N on Te's site in Ga2Te5 (I4/m) (in the growth that favours it most) was studied in ML-r2SCAN+rVV10 with HSE06 band edges (remark: further charges may be stable), where its defect formation enthalpy with the Fermi energy at midgap equals 2.62 eV. A sulfur-on-nitrogen substitution (S$_\text{N}$) in GaGeN$_3$ (P$\bar{3}$1m) (at the allowed chemical potentials that minimize its formation energy) was studied in ML-r2SCAN with HSE06 band edges (remark: further charges may be stable), where its defect formation enthalpy with the Fermi energy at midgap equals 2.66 eV. A protactinium interstitial (Pa$_\text{i}$) in PaNpO$_4$ (R$\bar{3}$m) (at the allowed chemical potentials that minimize its formation energy) was studied in ML-r2SCAN with HSE06 band edges (remark: further charges may be stable), where its defect formation enthalpy with the Fermi energy at midgap equals 4.24 eV. Within ML-r2SCAN with HSE06 band edges, an arsenic-on-oxygen substitution (As$_\text{O}$) in Sc$_2$O$_3$ (Ia$\bar{3}$) (at the allowed chemical potentials that minimize its formation energy) (remark: further charges may be stable) is found to have a defect formation enthalpy with the Fermi energy at midgap of 3.96 eV.